Estimates, from a fitted model

# ML-estimated microhardness [gigapascals]; ML-estimated modulus of compression [gigapascals]; ML-estimated volume per atom [Å³/atom]; ML-estimated melting temperature [K]; ML-estimated enthalpy of formation from the elements [eV/atom]
LaHo2TaO7, 9, 146, 13.7, 2476, -3.7
AsPdRu, 4.6, 187, 14.6, 1395, -0.34
GdRhO3, 12, 191, 11.6, 2019, -2.5
Nb7Mn6, 7.7, 172, 14.8, 1991, -0.14
Lu0.85Gd0.15Pd3, 3.6, 153, 16.6, 1908, -0.9
Al6P, 3.9, 81, 18.2, 966, -0.14
Lu3CoF11, 4.1, 89, 12.8, 1348, -3.9
Yb0.8Er2.2Al5O12, 15, 186, 10.7, 2218, -3.7
TeAg2O4 [Pnma], 2.8, 76, 14.0, 959, -0.75
CMoSi9Y12, 6.3, 92, 22, 1958, -0.8
Al0.79Te0.21, 2.2, 52, 23, 1052, -0.18
TaVC2, 32, 310, 10.1, 3292, -0.65
Zr5Se3, 4.7, 103, 21, 2236, -1.2
Zr0.96Ti0.04C, 26, 222, 13.1, 3587, -1.1
Hf0.6Nb0.4B2, 19, 263, 9.5, 3441, -1.0
Cs2Li2GeTe4, 1.3, 15.1, 36, 920, -0.9
Co2SiPt, 6.5, 243, 12.0, 1438, -0.41
FeB1.84C0.16, 16, 241, 7.8, 1853, -0.20
La2Cr2C3, 9, 125, 15.2, 1842, -0.36
Ta0.96Re0.04, 2.3, 208, 17.9, 3022, -0.04
Zn2CuO3, 5.2, 130, 10.9, 1631, -1.4
Ni0.4Fe0.4Cr0.12W0.08, 3.2, 189, 11.9, 1502, -0.03
Hf3PdN, 8, 184, 16.4, 2250, -1.1
Er2.94Tm0.06MnN3Ge2 [P-62m], 8, 126, 15.3, 1855, -1.3
Fe3O, 5.9, 146, 11.1, 1360, -0.54
AgB2Mo2, 11, 229, 11.7, 2038, -0.26
AlAsSO6, 5.0, 34.5, 12.8, 848, -2.0
V2Os5CuB2, 13, 314, 12.0, 2118, -0.23
HfAg, 2.0, 125, 19.3, 1689, -0.13
Na2PdH2, 1.6, 28.1, 14.3, 731, -0.28
Zr2Pd2Sb [P42/mnm], 6.1, 132, 18.9, 1767, -0.9
W3F7, 4.2, 51, 13.9, 950, -2.1